Estimates, from a fitted model

ML-estimated mean atomic volume [Å³]:
ErAmAlBrO4, 15.19
NpH5TeBrF5, 14.61
UAlO4, 11.96
U2B5H7Ti4O14, 10.76
NaLiUH4O6, 11.15
UClO5, 16.91
Ba3LaPaMnO8, 16.32
USO5, 14.90
ThLiSe, 22.0
Rb2U2Mo3O16, 17.31
YbUCd2, 25.9
Li6US6 [R-3m, no. 166], 19.30
RbThCuSe3, 28.8
PuAl3, 19.18
Ga11U4S22, 22.4
UMg2, 24.4
UN0.9O0.1, 14.72
V2Np3F20, 14.12
U4Cu20Au11, 15.30
KPa2PO7, 14.96
Th0.92Hf0.08H2SO6, 11.92
KAl3H6U2O14, 11.66